# Approximate values from a learned model for real and hypothetical materials (not calculations)

Crystal & Space group & Case & Theory & Result \\
\hline
Hg5Cd12SnSe6S12 & Cm & neutral S vacancy & ML-r2SCAN+rVV10 & M$_{tot}$(with vacancy) − M$_{tot}$(pristine) -0.001 μB \\
AuMn$_3$O$_6$ & Cmmm, No. 65 & - & ML-r2SCAN meta-GGA & ε″ (interband, 0.5 eV) 9.2 \\